Wherever a method is named below, the value is a machine-learned estimate of what it would give, not a calculation or measurement. Some random noise has been added.

If ML-estimated HSE06 is used for the 1NN complex of the vanadium-on-Si substitution with one Cr atom in place of a host Si atom in SiGe (F-43m), the resulting neutral-state binding energy is about 1.0 eV.
If you need the full dissociation energy (cost of separating the cluster into a vacancy and individual dopants, all neutral) for a single In2Te2V defect in germanium, ML-estimated HSE06 gives about 6.2 eV.
Result for a vacancy with four In on neighbouring lattice sites in germanium with an extra Fe atom between lattice sites attached, ML-estimated HSE06 level, interstitial trapping energy (energy before capture minus energy after, neutral charge states throughout): 1.7 eV.
What does ML-estimated HSE06 give for the defect-pair binding energy of a pair of adjacent defects in SiGe (F-43m) comprising Ca on the Ge sublattice and B substituting for Ge (remark: all defects neutral)? 0.6 eV.
For the pairwise binding energy for one Al atom in an interstitial position in the first coordination shell of the N_i defect in SiGe, ordered as zinc blende (the real alloy is random) (remark: all defects neutral), the ML-estimated HSE06 value is 2.9 eV.
Here the overall cluster binding energy (all species neutral, positive when more stable than the fully separated parts) for a dopant-vacancy complex of composition Sb2In2V in germanium is given by ML-estimated HSE06 as 5.1 eV.
When the Bi4V complex in Si (Fd-3m) with an extra Au atom between lattice sites attached (remark: all defects neutral) is treated with ML-estimated HSE06, the interstitial-to-cluster binding energy is about 0.62 eV.
The predicted trap binding energy (last interstitial only, all species neutral, positive if trapped) for one Mo atom in an interstitial position held at a complex of one vacancy and three In on adjoining lattice sites in Ge (Fd-3m), using ML-estimated HSE06, is 1.9 eV.
For substitutional Zn and the N interstitial side by side in silicon (remark: all defects neutral), the pair binding energy expected from ML-estimated HSE06 is 1.6 eV.
The value we adopt for the ML-estimated HSE06 complex binding energy (sum of the two neutral formation energies minus that of the neutral pair) of the nearest-neighbour configuration of interstitial Cl and the Pd interstitial in silicon is 0.6 eV.
ML-estimated HSE06 predicts the defect-pair binding energy for N occupying one Si site and vanadium on the Si sublattice in adjacent positions in the silicon lattice (remark: all defects neutral) to be about 2.2 eV.
